Within ML-DFT-r2SCAN, rhombohedral intermetallic Ni4Pt in R-3m is found to have a predicted band-gap energy of 0.00 eV.
CaAu2F8 in P21/c was studied in ML-DFT-r2SCAN, where its predicted band-gap energy equals 2.66 eV.